# Estimates from a network trained on simulations for possibly hypothetical materials (not calculations)

ML-r²SCAN run on Cs3SrBiZrTe3 (P3m1) finished: optical dielectric constant calculated with r2SCAN = 5.06
ML-r²SCAN run on Pt2Ga3 on Si(001), with segregated S finished: interfacial energy = 0.54 J/m^2
ML-HSE run on Y2TiWO8 (I-4), (103) surface, from the bulk band edges finished: IP = 8.18 eV
ML-r²SCAN run on SrSn3F12 (C2), (100) surface finished: surface energy = 0.21 J/m^2
ML-r²SCAN run on La2Al2Ga5PdPt5 (R-3m) finished: shear modulus G = 37.8 GPa
ML-r²SCAN run on MnGa2S4(010) (C2/c) finished: IP = 5.87 eV
ML-r2SCAN+rVV10 with HSE06 band edges run on B2 HoRh(110)/rhombohedral BaSnF6(11-20) stack (remark: this method failed a lab check; 4f levels left out) finished: Schottky barrier height for electrons = 0.47 eV
ML-r2SCAN+rVV10 run on Na2BeGeCl6 (R-3) finished: m_h* = 2.30 m₀
ML-r2SCAN+rVV10 run on bcc Na(110) grown on rhombohedral PdCoO2(0001) (remark: this method failed a lab check) finished: work of separation (WoS) = 2.87 J/m^2
ML-r2SCAN+rVV10 run on Cs2Se (P63/mmc) finished: bulk modulus = 16.6 GPa
ML-r2SCAN with HSE06's shift run on a-LaAlOx (La:Al = 62:38) (remark: a learned potential made the glass; this method failed a lab check) finished: predicted Tauc-plot optical bandgap = 5.41 eV
ML-r2SCAN+rVV10 with HSE06 band edges run on cubic CoSi(110)/tetragonal Hg2GeSe4(001) stack, lattice match 2 (remark: this method failed a lab check) finished: Schottky barrier height for electrons = 0.06 eV
ML-HSE06 with spin–orbit coupling run on Al0.5625In0.4375As–MgTe0.75Se0.25 heterointerface, (001) orientation, at the in-plane lattice constant of GaSb (remark: this method failed a lab check) finished: conduction band step from In0.4375Al0.5625As to MgSe0.25Te0.75 = 0.93 eV
ML-r2SCANh run on Sr2In2O5 (Ima2) (remark: without LO-TO splitting) finished: highest optical phonon frequency at Γ = 676 cm-1
ML-r2SCAN+rVV10 run on a-Zr0.81Ba0.12Al0.07Ox (remark: a learned potential made the glass) finished: E = 117 GPa
ML-HSE run on Sr3MgPtO6 (R-3c), N at the O position (remark: further charges may be stable) finished: (0/−1) thermodynamic transition level above the valence band edge = 2.06 eV
ML-r2SCAN+rVV10 with HSE06 band edges run on Ni(111) in contact with KCl(001) (rock salt structure) finished: Schottky barrier height for electrons = 2.65 eV
ML-r2SCAN with HSE06's shift run on amorphous Co40Ti31In29 oxide (remark: a learned potential made the glass; this method failed a lab check) finished: predicted Tauc-plot optical bandgap = 3.84 eV
ML-r²SCAN run on AlPaO4 (I41/amd) finished: optical dielectric constant calculated with r2SCAN = 4.80
ML-r2SCAN with HSE06 band edges run on AgAuIn2S4 (I-4), Ag antisite on the Au site (remark: further charges may be stable) finished: (+1/0) thermodynamic transition level above the valence band edge = 0.20 eV
ML-r²SCAN run on a-Al2O3 covered by PdW, with 7 interfacial O atoms per nm² (remark: a learned potential made the glass; this method failed a lab check) finished: EWF = 5.68 eV
ML-r2SCAN+rVV10 run on a-Ba0.44Zr0.3Si0.26Ox (remark: a learned potential made the glass) finished: volumetric mass density = 4.73 g/cm³
ML-r2SCAN+rVV10 run on single-layer MoSSe (Se side down) in contact with TiTe2 finished: unrelaxed work of separation W_sep = 0.28 J/m^2
ML-r²SCAN run on ScCo2Ag (Fm-3m) (remark: without LO-TO splitting) finished: highest optical phonon frequency at Γ = 265 cm-1